# Learned estimates of DFT results (not simulated directly)

- monolayer MoSSe (S side down) in contact with AuAl2(111): ML-r²SCAN+rVV10 with HSE06 band edges (remark: this method failed a lab check) n-SBH 0.38 eV
- CaH6Mg2O12Sn3(111) surface (P21/c, monoclinic): ML-DFT (r2SCAN) IP 6.26 eV
- RuTe2 (Pnnm, orthorhombic), F_{Te}: ML-hybrid DFT (HSE06) (remark: further charges may be stable) transition level ε(+1/0) measured from the VBM 0.09 eV
- Bi3Ga2O6Y(010) surface (P2/c, monoclinic): ML-r²SCAN+rVV10 WF 3.78 eV